Surrogate-model predictions

When a nearest-neighbor pair of an extra, interstitial Cl atom and Li in place of one Al atom in α-Al2O3 in R-3c is calculated with ML-estimated HSE06, the pair binding energy (Li_Al(+1) + Cl_i(+2) → Li_Al–Cl_i(+3)) is 1.37 eV. We ran estimated HSE06 on interstitial Li next to interstitial Mn in silicon and found that its binding energy (positive if they attract) (Li_i(+1) + Mn_i(0) + e⁻ → Li_i–Mn_i(0)) is 0.49 eV. We ran ML-HSE06 on the Lu_Si-O_i complex in α-quartz SiO2 and found that its charge-neutral pair binding energy is 1.71 eV. When one Al atom in place of a host Hf atom next to an interstitial Mn atom in HfO2 in Pca21 is calculated with ML-HSE06, the reaction energy gain for Al_Hf(-1) + Mn_i(0) → Al_Hf–Mn_i(-1) is 0.63 eV. When one Cl atom in an interstitial position in the first coordination shell of the Sc_Ga substitutional defect in wurtzite GaN is calculated with ML-predicted HSE06, the defect-pair binding energy for Sc_Ga(0) + Cl_i(+1) → Sc_Ga–Cl_i(+1) is 0.45 eV. When the 1NN complex of substitutional Cl on the C site with an extra Cu atom between lattice sites in zinc-blende SiC is calculated with surrogate HSE06, the charge-conserving binding energy for Cl_C(+1) + Cu_i(-1) → Cl_C–Cu_i(0) is 1.41 eV.